# Values estimated by a neural network (not calculations)

We ran ML-r2SCAN+rVV10 on trigonal platinum hafnium telluride (PtHf2Te4) (P-3m1, No. 164) and found that its bulk modulus B is 42.2 GPa.
When tetragonal YSc3Cu4 intermetallic (P4/mmm, No. 123) is calculated with ML-DFT (r2SCAN), the plasma frequency ωp is 4.88 eV.